crystal	symmetry	system	theory	remark	result
MoMnLiO₄F	C2/c	-	ML-r2SCAN meta-GGA	-	mean electron effective mass 5.0 electron masses
Ba2BiTaO6	C2/m	-	ML-r2SCAN meta-GGA	-	static dielectric constant 81
Sc₅Ge₃(0001) [P6₃/mcm] on top of NiSi(011) [Pnma], lattice match 4	-	-	ML-r2SCAN+rVV10	this method failed a lab check	work of separation 3.05 J/m²
interface between IrTe₂ and InGaAs₂(001)	-	-	ML-r2SCAN with HSE06 band edges	this method failed a lab check	electron barrier 0.09 eV
Rb₁₅Te₅Se₆S₄	Pnnm	(101) face, from the bulk band edges	ML-HSE06 hybrid DFT	-	ionization potential 3.80 eV
amorphous Hf58Si20Ba14Al8 oxynitride with 22% N	-	-	ML-r2SCAN+rVV10	a learned potential made the glass	Young's modulus 112 GPa
NiYBaO₄	P2₁/c	-	ML-r2SCAN+U	-	mean electron effective mass 1.65 electron masses
AlGeS	Cmcm	-	ML-r2SCAN meta-GGA	-	bulk modulus 31.0 GPa
NbLi₃Rb₃K₇S₁₂O₄₅	Fmm2	-	ML-HSE06, on the structure from r2SCAN0	-	electronic permittivity in HSE06 2.21
Ca-terminated orthorhombic perovskite-type CaZrO₃(010) with an Ag(111) overlayer	-	-	ML-r2SCAN+rVV10 with HSE06 band edges	-	electron barrier 2.54 eV
Hf₃Te₂(001) [I4/mmm] on top of YSi(111) [Cmcm], lattice match 2	-	-	ML-r2SCAN+rVV10	this method failed a lab check	work of separation 0.70 J/m²
PdTe₂/monolayer ZrNCl	-	-	ML-r2SCAN+rVV10	-	unrelaxed work of separation 0.20 J/m²
La3Si15PdRu2	P6/mmm	neutral Si vacancy, Si-rich	ML-r2SCAN meta-GGA	-	formation energy 0.28 eV
Ag2BeCeTe4	I-42m	neutral Te vacancy, Te-rich	ML-r2SCAN+rVV10	-	formation energy 1.62 eV
BeAl4S7	Pmn21	-	ML-r2SCAN+rVV10	-	hole mass 2.10 m_e
Nb2Se on AlGaN2(000-1)	-	-	ML-r2SCAN with HSE06 band edges	this method failed a lab check	electron barrier 2.14 eV